Surrogate-model predictions for materials that may not exist (not first-principles results).

formula  space group  system  method  direction-averaged surface stress (tensile positive) [N/m]
HfMoN₂ (010) surface  Pnma  -  ML-r2SCAN  0.8
Ba₆RhF₁₂ (213̄4) surface  R3̄  -  ML-r2SCAN  0.3
Ca₂Ir (110) surface  Fm3̄m  -  ML-r2SCAN  0.9
NaVO₂F₂ (010) surface  P2₁/c  -  ML-r2SCAN  0.1
Sc₂Rh (001) surface  I4/mmm  -  ML-r2SCAN  0.8
U₂N (0001) surface  P3̄1m  -  ML-r2SCAN  1.0
Tb₅Ca₃ (100) surface  I4/mcm  -  ML-r2SCAN  0.4
Dy₂AuNi₆Ir₄ (101̄1) surface  R3̄m  -  ML-r2SCAN  1.9
HfRuIrIn (311) surface  F4̄3m  -  ML-r2SCAN  2.8
WO (001) surface  C2/c  -  ML-r2SCAN  1.2
K₂C(NH₂)₆ (0001) surface  R3̄  -  ML-r2SCAN  0.1
GeNbP₆ (1̄11) surface  P1̄  -  ML-r²SCAN+U  1.0
CaZrGe2  Pnma  (001) surface  ML-r2SCAN  0.7
Sr₂Cu₂Al (022̄1) surface  R3̄m  -  ML-r2SCAN  0.2
Y₄Se₃O₂ (112̄) surface  C2/m  -  ML-r2SCAN  1.3
CsNiCl3  P63/mmc  (10-10) surface  ML-r²SCAN+U+rVV10  0.0
ZnPb₃ (111) surface  Pm3̄m  -  ML-r2SCAN  0.7
RbNa₇Ca₂O₆ (010) surface  C2/m  -  ML-r²SCAN+U  0.5
Sr3Nb2Ga2Ni4Ge2  Fm-3m  (110) surface  ML-r2SCAN  1.1
Mg₂Ni₂Al (301̄) surface  C2/c  -  ML-r2SCAN  1.2
La₃Ge₅ (100) surface  Fm3̄m  -  ML-r2SCAN  0.7
Pt₃Ge₂ (011̄2) surface  R3̄c  -  ML-r2SCAN  1.0
NaMnO₄ (001) surface  Pnma  -  ML-r2SCAN  0.2
Li₂CrTe₄ (011) surface  Imma  -  ML-r²SCAN+rVV10  0.2